Surrogate-model predictions

Task: estimate the estimated r2SCAN+rVV10 result for R-3m Sr3P2O8(01-12) on P21/c LaTaO4(001).
Answer: work per unit area to separate the interface into two free surfaces 1.87 J m⁻²

Q: What does estimated r2SCAN+rVV10 give for a Nb₂AlC (0001) [P6₃/mmc]/MgCl₂ (0001) [P3̄m1] junction (remark: this method failed a lab check: work of separation)?
A: The work per unit area to separate the interface into two free surfaces is 0.27 J m⁻².

Q: What does estimated r2SCAN+rVV10 give for P63/mmc RhTe(10-10) on I-42d CuGaSe2(101) (remark: this method failed a lab check: work of separation)?
A: The work per unit area to separate the interface into two free surfaces is 0.43 J m⁻².

Task: estimate the estimated r2SCAN+rVV10 result for a Ru (101̄1) [P6₃/mmc]/ZrSi (010) [Cmcm] junction.
Answer: work per unit area to separate the interface into two free surfaces 4.71 J m⁻²

Q: What does estimated r2SCAN+rVV10 give for a SrPd₅ (101̄0) [P6/mmm]/Ti₅Se₄ (110) [I4/m] junction?
A: The work per unit area to separate the interface into two free surfaces is 2.31 J m⁻².

Q: What does estimated r2SCAN+rVV10 give for Im-3m Cr(100) on P4/nmm BaZrN2(001) (remark: this method failed a lab check: work of separation)?
A: The work per unit area to separate the interface into two free surfaces is 1.14 J m⁻².

Task: estimate the estimated r2SCAN+rVV10 result for Cmcm TaB(010) on R-3 Mo3Te4(10-11).
Answer: work per unit area to separate the interface into two free surfaces 2.8 J m⁻²

Task: estimate the estimated r2SCAN+rVV10 result for a Li₂Te (111) [Fm3̄m]/CaMg₂Sb₂ (0001) [P3̄m1] junction.
Answer: work per unit area to separate the interface into two free surfaces 0.93 J m⁻²

Task: estimate the estimated r2SCAN+rVV10 result for Ba (110) bonded to ZnGa₂O₄ (001) (remark: this method failed a lab check: a work of adhesion's change between two substrates).
Answer: reversible work per unit area to separate the interface into two free surfaces 1.67 J m⁻²

Task: estimate the estimated r2SCAN+rVV10 result for a BaTiO₃ (010) [Amm2]/CaCd₂As₂ (0001) [P3̄m1] junction.
Answer: work per unit area to separate the interface into two free surfaces 0.65 J m⁻²

Q: What does estimated r2SCAN+rVV10 give for Pd (111) bonded to Ta-terminated TaB₂ (0001) (remark: this method has passed no lab check, and failed one on pairs that react)?
A: The reversible work per unit area to separate the interface into two free surfaces is 5.53 J m⁻².

Task: estimate the estimated r2SCAN+rVV10 result for a Cu₁₅Si₄ (110) [I4̄3d]/MgAu (110) [Pm3̄m] junction.
Answer: work per unit area to separate the interface into two free surfaces 2.48 J m⁻²